Machine-learning estimates, not calculations

## trigonal Ti6O(0001) grown on hexagonal LaCu2(0001)
estimated r2SCAN+rVV10 results
separation work: 3.6 J/m²

## rhombohedral PdCoO2(01-12) grown on hexagonal Ti2InN(0001)
estimated r2SCAN+rVV10 results
separation work: 4.6 J/m²

## hexagonal LiPd(10-10) grown on hexagonal SrAs(10-10)
estimated r2SCAN+rVV10 results
remark: this method failed a lab check: work of separation
separation work: 2 J/m²

## I4/mcm Mo5Si3(110) on Pm-3m NdHg(110)
estimated r2SCAN+rVV10 results
separation work: 2.6 J/m²

## Fm-3m Ni(100) on I-42d CuInTe2(110)
estimated r2SCAN+rVV10 results
remark: this method failed a lab check: work of separation
separation work: 2 J/m²

## I4/mcm W2B(001) on Fm-3m NaCl(100)
estimated r2SCAN+rVV10 results
remark: this method failed a lab check: work of separation
separation work: 0.5 J/m²

## cubic NbRuSb(110) grown on tetragonal CdSnP2(101)
estimated r2SCAN+rVV10 results
separation work: 1.9 J/m²

## cubic HfB12(110) grown on trigonal Se(10-10)
estimated r2SCAN+rVV10 results
remark: this method failed a lab check: work of separation
separation work: 2 J/m²

## Al(001)/Ta-terminated tungsten carbide-structured TaN(10−11) stack
estimated r2SCAN+rVV10 results
remark: this method has passed no lab check, and failed one on pairs that react
ideal work of separation (W_sep): 3.5 J/m²

## CsCl-type NdCd(110) grown on rock-salt ThSe(100)
estimated r2SCAN+rVV10 results
separation work: 1.3 J/m²

## hexagonal NbN(10-11) grown on C15 ScNi2(100)
estimated r2SCAN+rVV10 results
separation work: 3.3 J/m²

## cubic YPd3(110) grown on hexagonal WC(10-10)
estimated r2SCAN+rVV10 results
separation work: 3.5 J/m²

## hexagonal Re(0001) grown on orthorhombic ThS2(001)
estimated r2SCAN+rVV10 results
remark: this method failed a lab check: work of separation
separation work: 2.4 J/m²

## bcc W(110) grown on orthorhombic AlInN2(110) [wurtzite (10-10)]
estimated r2SCAN+rVV10 results
remark: this method failed a lab check: work of separation
separation work: 2.7 J/m²

## C49 ZrSi2(021) grown on hexagonal NbAu2(10-10)
estimated r2SCAN+rVV10 results
separation work: 3.6 J/m²

## rhombohedral Ba2PCl(10-14) grown on cubic RbCaF3(110)
estimated r2SCAN+rVV10 results
separation work: 0.5 J/m²